# Values estimated by a neural network for known or invented materials (not first-principles results)

Crystal, Symmetry, Method, Solar absorptance αs (opaque) [%]
ZrTi5C3, "C2/m, no. 12", ML-r2SCAN meta-GGA, 51.8
Zr2CIn3, "Cmmm, no. 65", ML-r2SCAN meta-GGA, 45.7